Estimated by a model fitted to DFT

At the ML-predicted DFT-HSE06 level, migration of the Br(O)–V(O) pair in Sc₂O₃ in Ia3̄ (bixbyite, charge state +3) shows a migration barrier of 1.88 eV.

At the ML-DFT-r2SCAN level, Sbᵢ diffusion in ZnS in F4̄3m (zinc-blende, charge state +1) shows a migration barrier of 0.71 eV.

According to surrogate DFT-r2SCAN, Baᵢ diffusion in Ge in Fd3̄m (diamond-cubic, charge state +2) has a migration barrier of 1.36 eV.

According to ML-estimated DFT-r2SCAN, Ruᵢ diffusion in CdTe in F4̄3m (zinc-blende, charge state +2) has a migration barrier of 0.85 eV.

According to ML-DFT-r2SCAN, Arᵢ diffusion in AlN in P6₃mc (wurtzite, charge state 0) has a migration barrier of 1.08 eV.

At the surrogate DFT-HSE06 level, C migration by the vacancy mechanism in Si2N2O in Cmc21 (orthorhombic, on N's site, paired with a vacancy of N, charge 0) shows a migration barrier of 4.73 eV.

According to ML-estimated DFT-r2SCAN, Pdᵢ diffusion in BN in F4̄3m (zinc-blende, charge state +2) has a migration barrier of 2.11 eV.

At the ML-DFT-r2SCAN level, migration of the Si(Ga)–V(Ga) pair in GaSb in F4̄3m (zinc-blende, charge state 0) shows a migration barrier of 1.66 eV.

According to ML-estimated DFT-HSE06, migration of the Sr(Si)–V(Si) pair in Si in Fd3̄m (diamond-cubic, charge state -2) has a migration barrier of 2.71 eV.

According to ML-estimated DFT-r2SCAN, Taᵢ diffusion in ZrO₂ in P2₁/c (monoclinic, charge state +4) has a migration barrier of 2.31 eV.

At the ML-predicted DFT-r2SCAN level, Cᵢ diffusion in Cu₂O in Pn3̄m (cuprite, charge state +4) shows a migration barrier of 1.16 eV.

At the surrogate DFT-r2SCAN level, Ti migration by the vacancy mechanism in SiC in P63mc (4H, on Si's site, paired with a vacancy of Si, charge -1) shows a migration barrier of 4.2 eV.

At the ML-predicted DFT-r2SCAN level, Nᵢ diffusion in GeO₂ in P3₁21 (α-quartz, charge state 0) shows a migration barrier of 1.32 eV.

At the ML-estimated DFT-HSE06 level, Ti migration by the vacancy mechanism in ZnO in P63mc (wurtzite, on Zn's site, paired with a vacancy of Zn, charge 0) shows a migration barrier of 1.53 eV.

According to ML-predicted DFT-HSE06, migration of the Be(Sn)–V(Sn) pair in SnO₂ in P4₂/mnm (rutile, charge state -6) has a migration barrier of 1.91 eV.

At the estimated DFT-HSE06 level, Cl migration by the interstitial mechanism in MoS2 in P63/mmc (bulk 2H, charge +1) shows a migration barrier of 0.8 eV.

According to ML-estimated DFT-r2SCAN, migration of the F(Rh)–V(Rh) pair in Rh in Fm3̄m (fcc) has a migration barrier of 1.16 eV.

According to ML-predicted DFT-r2SCAN, migration of the Mg(Ti)–V(Ti) pair in TiSi₂ in Fddd (C54) has a migration barrier of 3.77 eV.

At the surrogate DFT-r2SCAN level, Si migration by the vacancy mechanism in CaF2 in Fm-3m (fluorite-type, on F's site, paired with a vacancy of F, charge -2) shows a migration barrier of 2.39 eV.

At the ML-DFT-r2SCAN level, Crᵢ diffusion in Al₂O₃ in R3̄c (corundum, charge state +2) shows a migration barrier of 3.8 eV.

According to surrogate DFT-r2SCAN, Luᵢ diffusion in YF₃ in Pnma (orthorhombic, charge state +3) has a migration barrier of 2.17 eV.

According to ML-predicted DFT-r2SCAN, P migration by the vacancy mechanism in GaN in P63mc (wurtzite, on N's site, paired with a vacancy of N, charge -1) has a migration barrier of 4.35 eV.

According to ML-predicted DFT-r2SCAN, Mnᵢ diffusion in GaP in F4̄3m (zinc-blende, charge state 0) has a migration barrier of 0.55 eV.

According to estimated DFT-r2SCAN, interstitial vanadium diffusion in BAs in F4̄3m (zinc-blende, charge state +2) has a migration barrier of 2.73 eV.